crystal  space group  system  theory  remark  result
tetragonal Ca5CuAg4  P4/mmm, tetragonal  -  ML-r²SCAN  -  Drude plasma frequency 6.0 eV
junction between GaP0.5625As0.4375 and Mg0.875Cd0.125Se, strained to InP (110)  -  -  ML-HSE06+SOC  this method failed a lab check  CBM of Cd0.125Mg0.875Se relative to GaAs0.4375P0.5625 0.6 eV
Hf2Ni contact to GaSb(100)  -  -  ML-r²SCAN  -  interface energy 0.3 J/m2
CdPt gate electrode on a-SiO2  -  -  ML-r²SCAN  a learned potential made the glass  unrelaxed W_ad 0.4 J/m2
amorphous (Ta2O5)0.92(La2O3)0.08  -  -  ML-r²SCAN  a learned potential made the glass  total dielectric constant (electronic + ionic) 19
trigonal KYTh2O6  P-3m1, trigonal  -  ML-HSE  -  estimated band gap E_g 4.8 eV
Mg3Hf gate electrode on a-Al2O3  -  -  ML-r²SCAN  a learned potential made the glass  unrelaxed W_ad 1.7 J/m2
CuSr2(AsO4)2  P-1  -  ML-r²SCAN  -  formation energy -2.1 eV atom⁻¹
Mg2La on InGaP2(110)  -  -  ML-r²SCAN  -  interface energy -1.5 J/m2
MgGeN2  Pna21  Ge on N's site, in the growth that favours it most  ML-r2SCAN with HSE06 band edges  further charges may be stable  energy of defect formation with the Fermi level at the gap centre 4.7 eV
tetragonal Al2PAs  I-42d, tetragonal  (110) facet  ML-r²SCAN  -  valence band maximum below the vacuum level 5.8 eV
crystalline NbTi gate electrode on a-HfO2, with 7 interfacial O atoms per nm²  -  -  ML-r²SCAN  a learned potential made the glass; this method failed a lab check  Φ_m,eff 3.8 eV
AgCu4I5  I-4  (312) surface  ML-r²SCAN  -  specific surface energy 0.1 J/m2
amorphous (Ta2O5)0.338(SiO2)0.294(Al2O3)0.132(ZrO2)0.235  -  -  ML-r2SCAN with HSE06's shift  a learned potential made the glass; this method failed a lab check  estimated Tauc gap 5.0 eV
tetragonal Ba16Sr7PtU8O48  I4/mmm, tetragonal  -  ML-r²SCAN  -  average electron effective mass 36 m₀
cubic Ba2MgWO6(111)/hexagonal MoTe2(0001) interface  -  -  ML-r2SCAN+rVV10 with HSE06 band edges  -  VBM of Ba2MgWO6 relative to MoTe2 -0.3 eV
Mo2S3  R-3c  (12-32) surface  ML-r²SCAN  -  specific surface energy 0.8 J/m2
amorphous Hf82Zr18 oxynitride with 40% N  -  -  ML-r2SCAN+rVV10  a learned potential made the glass  ρ 9.2 g/cm³
monoclinic Cs3LaP10Pd5S10  P21, monoclinic  -  ML-HSE  -  ε_∞ 5.8
monoclinic zirconium triselenide (ZrSe3)  P21/m, monoclinic  V_Se migration, path: the easiest  ML-HSE06 on a learned potential's paths  -  diffusion energy barrier 1.3 eV
orthorhombic Ba11Ru4In9  Cmmm, orthorhombic  -  ML-r²SCAN  -  estimated band gap E_g 0.0 eV
a-P0.8Dy0.2O1.67N0.42/GaN  -  -  ML-r2SCAN with hybrid band edges  a learned potential made the glass; this method failed a lab check; 4f levels left out  conduction band offset (P0.8Dy0.2O1.67N0.42 relative to GaN) 4.1 eV
orthorhombic Ag4As2Se4SI  Cmm2, orthorhombic  -  ML-r2SCAN+rVV10  -  Drude plasma frequency 1.7 eV
cubic YCr  Pm-3m, cubic  (110) facet  ML-RPBE  -  energy of adsorption of OH (GGA-RPBE) -2.1 eV
amorphous P61Mg33Co6 oxide  -  -  ML-r2SCAN+rVV10  a learned potential made the glass  ρ 2.8 g/cm³
tetragonal La4SnO10  P-421m, tetragonal  V_O^0 center, O-rich  ML-r²SCAN  -  E_form 0.0 eV
hexagonal Be(0001)/orthorhombic SrIn2O4(100) interface  -  -  ML-r2SCAN+rVV10 with HSE06 band edges  this method failed a lab check  n-type Schottky barrier height 0.2 eV
orthorhombic Bi2GeO5(100)/tetragonal Si3Ge(112) [diamond structure (110)] interface  -  -  ML-r2SCAN+rVV10 with HSE06 band edges  -  VBM of Bi2GeO5 relative to Si3Ge -2.6 eV
orthorhombic La2RuAgCu4  Amm2, orthorhombic  -  ML-r²SCAN  -  Drude plasma frequency 3.2 eV
tetragonal AgCuZnSnTe4  I-4, tetragonal  Al_Zn center  ML-HSE  further charges may be stable  E(0/+) - E_VBM 0.4 eV
Cs2GeF6  P63mc  -  ML-r²SCAN  -  ε_∞ 2.1
monoclinic B3As2P  Cc, monoclinic  P_As center, in the growth that favours it most  ML-r2SCAN+rVV10 with HSE06 band edges  further charges may be stable  energy of defect formation with the Fermi level at the gap centre 0.2 eV